Surrogate-model predictions

{"compound": "zinc-blende Si0.5Ge0.5", "space_group": "F-43m", "system": "missing Ge atom next to interstitial Li, ordered alloy structure", "method": "ML-DFT-HSE06", "pair binding energy (Fermi level in the middle of the gap, energy cost of separating the pair) [eV]": 1.24}
{"compound": "cubic diamond (C)", "system": "interstitial F next to interstitial Na", "method": "estimated DFT-HSE06", "pair binding energy (F_i^-1 + Na_i^+1 ⇌ (F_i-Na_i)^0, energy cost of separating the pair) [eV]": 1.62}
{"compound": "diamond-cubic Ge", "space_group": "Fd-3m", "system": "interstitial Cr next to interstitial F", "method": "ML-DFT-HSE06", "pair binding energy (Fermi level at the valence band maximum, energy cost of separating the pair) [eV]": 0.71}
{"compound": "h-BN", "space_group": "P63/mmc", "system": "C substituting for B next to Ge substituting for B", "method": "ML-predicted DFT-HSE06", "remark": "shallow levels aren't counted", "(+1/0) level relative to the valence band maximum [eV]": 2.23}
{"compound": "monoclinic Ga2O3", "system": "S substituting for O next to interstitial N", "method": "ML-DFT-HSE06", "remark": "shallow levels aren't counted", "(0/-1) level relative to the valence band maximum [eV]": 2.76}
{"compound": "ZnO", "system": "As substituting for Zn next to interstitial F", "method": "ML-DFT-HSE06", "remark": "shallow levels aren't counted", "(+2/+1) level relative to the valence band maximum [eV]": 1.57}
{"compound": "InP", "system": "Cl substituting for P next to N substituting for P", "method": "ML-predicted DFT-HSE06", "remark": "shallow levels aren't counted", "(+2/+1) level relative to the valence band maximum [eV]": 1.06}
{"compound": "wurtzite GaN", "space_group": "P63mc", "system": "Mn on Ga's site next to interstitial Mn", "method": "surrogate DFT-HSE06", "pair binding energy (Mn_Ga^0 + Mn_i^+2 ⇌ (Mn_Ga-Mn_i)^+2, energy cost of separating the pair) [eV]": 1.51}
{"compound": "wurtzite BeO", "space_group": "P63mc", "system": "Mo on Be's site next to a vacancy of O", "method": "estimated DFT-HSE06", "pair binding energy (Mo_Be^0 + v_O^0 ⇌ (Mo_Be-v_O)^0, energy cost of separating the pair) [eV]": 2.9}
{"compound": "beta-SiC", "system": "As substituting for C next to Cl substituting for Si", "method": "surrogate DFT-HSE06", "pair binding energy (As_C^+1 + Cl_Si^-1 ⇌ (As_C-Cl_Si)^0, energy cost of separating the pair) [eV]": 1.62}
{"compound": "alpha-Al2O3", "space_group": "R-3c", "system": "Hf substituting for Al next to interstitial Li", "method": "estimated DFT-HSE06", "remark": "shallow levels aren't counted", "(0/-1) level's depth below the conduction band minimum [eV]": 0.81}
{"compound": "garnet Y3Al5O12", "space_group": "Ia-3d", "system": "Nb hopping between interstitial positions, charge state +5", "method": "estimated DFT-r2SCAN", "migration barrier [eV]": 1.79}
{"compound": "orthorhombic YF3", "space_group": "Pnma", "system": "B hopping between interstitial positions, charge state +1", "method": "ML-predicted DFT-r2SCAN", "migration barrier [eV]": 1.01}
{"compound": "wurtzite AlN", "space_group": "P63mc", "system": "K on Al's site next to Si on Al's site", "method": "ML-predicted DFT-HSE06", "pair binding energy (K_Al^0 + Si_Al^+1 ⇌ (K_Al-Si_Al)^+1, energy cost of separating the pair) [eV]": 0.63}
{"compound": "2H-WS2", "system": "Ca substituting for W next to interstitial vanadium", "method": "ML-DFT-HSE06", "pair binding energy (Ca_W^-2 + vanadium_i^+2 ⇌ (Ca_W-vanadium_i)^0, energy cost of separating the pair) [eV]": 2.14}
{"compound": "monoclinic HfO2", "space_group": "P21/c", "system": "F substituting for O next to Li substituting for Hf", "method": "surrogate DFT-HSE06", "remark": "shallow levels aren't counted", "(0/-2) level relative to the valence band maximum [eV]": 1.5}
{"compound": "HfZrO4", "space_group": "Pc", "system": "Hf on O's site next to interstitial Na, an ordered alloy", "method": "ML-predicted DFT-HSE06", "remark": "shallow levels aren't counted", "(+3/+1) level relative to the valence band maximum [eV]": 3.55}
{"compound": "β-Si3N4", "space_group": "P63/m", "system": "Sn hopping between interstitial positions, charge state +4", "method": "surrogate DFT-r2SCAN", "migration barrier [eV]": 0.49}
{"compound": "α-quartz SiO2", "space_group": "P3221", "system": "Se on O's site next to Te on O's site", "method": "surrogate DFT-HSE06", "pair binding energy (Se_O^0 + Te_O^+1 ⇌ (Se_O-Te_O)^+1, energy cost of separating the pair) [eV]": 0.89}
{"compound": "Si2N2O", "space_group": "Cmc21", "system": "Mg on Si's site next to Ti on Si's site", "method": "surrogate DFT-HSE06", "remark": "shallow levels aren't counted", "(0/-1) level relative to the valence band maximum [eV]": 1.55}
{"compound": "bixbyite Y2O3", "space_group": "Ia-3", "system": "B hopping between interstitial positions, charge state -1", "method": "ML-predicted DFT-r2SCAN", "migration barrier [eV]": 1.96}
{"compound": "Si", "system": "interstitial C next to interstitial vanadium", "method": "ML-predicted DFT-HSE06", "pair binding energy (C_i^0 + vanadium_i^+1 ⇌ (C_i-vanadium_i)^+1, energy cost of separating the pair) [eV]": 2.08}
{"compound": "rhombohedral LaAlO3", "system": "Sr substituting for La next to Y substituting for Al", "method": "ML-DFT-HSE06", "pair binding energy (Sr_La^-1 + Y_Al^+1 ⇌ (Sr_La-Y_Al)^0, energy cost of separating the pair) [eV]": 0.26}
{"compound": "TiO2", "space_group": "P42/mnm", "system": "Co migration by the interstitial mechanism, rutile, charge +1", "method": "estimated DFT-r2SCAN", "migration barrier [eV]": 0.82}
{"compound": "zinc-blende ZnS", "space_group": "F-43m", "system": "diffusion of the As_S-v_S complex, charge state 0", "method": "ML-predicted DFT-r2SCAN", "migration barrier [eV]": 2.23}
{"compound": "tetragonal SrTiO3", "space_group": "I4/mcm", "system": "Cu substituting for Sr next to Ga substituting for Ti", "method": "estimated DFT-HSE06", "pair binding energy (Fermi level at the conduction band minimum, energy cost of separating the pair) [eV]": 0}
{"compound": "rhombohedral YOF", "space_group": "R-3m", "system": "Zr hopping between interstitial positions, charge state +1", "method": "ML-predicted DFT-r2SCAN", "migration barrier [eV]": 1.77}
{"compound": "hexagonal La2O3", "space_group": "P-3m1", "system": "Ca substituting for La next to Hf substituting for La", "method": "ML-predicted DFT-HSE06", "remark": "shallow levels aren't counted", "(+1/0) level relative to the valence band maximum [eV]": 0.65}
{"compound": "tetragonal GeO2", "system": "Ta substituting for Ge next to interstitial vanadium", "method": "ML-estimated DFT-HSE06", "pair binding energy (Ta_Ge^+1 + vanadium_i^+1 ⇌ (Ta_Ge-vanadium_i)^+2, energy cost of separating the pair) [eV]": -0.02}
{"compound": "GaP", "system": "B substituting for Ga next to Na substituting for Ga", "method": "ML-estimated DFT-HSE06", "remark": "shallow levels aren't counted", "(0/-1) level relative to the valence band maximum [eV]": 0.27}
{"compound": "ordered zinc-blende In0.5Ga0.5As", "space_group": "P-4m2", "system": "Au hopping between interstitial positions, charge state -1", "method": "surrogate DFT-r2SCAN", "migration barrier [eV]": 0.56}
{"compound": "GaAs", "system": "Si hopping between interstitial positions, charge state -2", "method": "ML-DFT-r2SCAN", "migration barrier [eV]": 0.95}